formula; theory; remark; electron barrier height [eV]
rhombohedral GaGeTe(0001) contacted by hexagonal MoP(10-10); ML-r²SCAN+rVV10 with HSE06 band edges; this method failed a lab check; 0.9